Surrogate-model predictions

With ML-estimated r2SCAN+rVV10, we obtain for PrHg(100) [Pm-3m]/ZrB2(0001) [P6/mmm] a work of separation of 3.98 J/m².

With ML-estimated r2SCAN+rVV10, we obtain for RuO2(101) [P4_2/mnm]/YPo(100) [Fm-3m] a work of separation of 2.83 J/m².

Calculations on C2/m NbTe2(20-1) on Fd-3m LaRu2(100) with ML-estimated r2SCAN+rVV10 yield a work of separation of 1.67 J/m².

Calculations on ScS(100) [Fm-3m]/SiO2(001) [I-42d] with ML-estimated r2SCAN+rVV10 (remark: this method failed a lab check: work of separation) yield a work of separation of 1.36 J/m².

With ML-estimated r2SCAN+rVV10, we obtain for TiSi2(001) [Cmcm]/MoP2(010) [Cmc2_1] a work of separation of 1.77 J/m².

Calculations on Bi2Al4O9(100) [Pbam]/InP(110) [F-43m] with ML-estimated r2SCAN+rVV10 yield a work of separation of 0.8 J/m².

Calculations on Ni(100) [Fm-3m]/As(0001) [R-3m] with ML-estimated r2SCAN+rVV10 yield a work of separation of 2 J/m².

Calculations on TaON(100) [P2_1/c]/CdP2(010) [Pna2_1] with ML-estimated r2SCAN+rVV10 yield a work of separation of 0.67 J/m².

With ML-estimated r2SCAN+rVV10, we obtain for R-3c Zr3O(10-11) on Fd-3m LaPt2(100) a work of separation of 3.72 J/m².

With ML-estimated r2SCAN+rVV10, we obtain for P63/mmc Re(10-10) on P42/mnm Ti2N(110) a work of separation of 4.85 J/m².

With ML-estimated r2SCAN+rVV10, we obtain for ThO2(110) with a Li(110) overlayer (remark: this method failed a lab check: a work of adhesion's change between two substrates) a work of separation of 1.09 J/m².

With ML-estimated r2SCAN+rVV10, we obtain for Fm-3m PrH2(111) on Pnma GdAlO3(110) (remark: this method failed a lab check: work of separation) a work of separation of 1.38 J/m².